These calculated values have been blurred a little, so none is exact

F migration by the vacancy mechanism in MgO in Fm-3m (rock-salt, on O's site, paired with a vacancy of O, charge +3) was studied in approximate r2SCAN (remark: The guest and the vacancy have formal charges of one sign, so they may repel, and be kept together only by the definition), where its migration barrier (in all three dimensions) equals 1.28 eV.
The B_Si-Cu_i pair in alpha-quartz SiO2 in P3221 was studied in approximate HSE06, where its +1/0 ionization level above the VBM equals 2.6 eV.
Pt migration by the interstitial mechanism in SrTiO3 in I4/mcm (tetragonal, charge +2) was studied in approximate r2SCAN, where its hopping barrier for long-range diffusion (in all three dimensions) equals 3.84 eV.
The nearest-neighbour configuration of the N-on-O substitution and the Al_Zr substitutional defect in Hf0.5Zr0.5O2 in hafnia's polar orthorhombic form, with Hf and Zr in alternate (001) planes was studied in approximate HSE06, where its binding energy (positive if they attract) (between neutral defects) equals 1.42 eV.
Zr in place of one Hf atom next to a F_i interstitial in m-HfO2 was studied in approximate HSE06 (remark: Zr_Hf–F_i(+1) can rearrange into a lower defect; the host may rearrange around Zr_Hf–F_i(0); Zr_Hf–F_i can rearrange into a lower defect), where its position of the +1/0 level above the VBM equals 0.87 eV.
Within approximate HSE06, S on O moving with a neighbouring V_O in the +2 charge state in HfSiO4 (zircon-type) is found to have a rate-limiting migration barrier (in all three dimensions) of 2.33 eV.
Within approximate HSE06, a Sn atom occupying a Ge site next to interstitial H in germanium is found to have a fixed-charge binding energy (q = -1) of -0.14 eV.
Within approximate r2SCAN, interstitial Li diffusion in LaAlO3 in R-3c (rhombohedral, charge +1) is found to have an activation energy for migration (in all three dimensions) of 0.77 eV.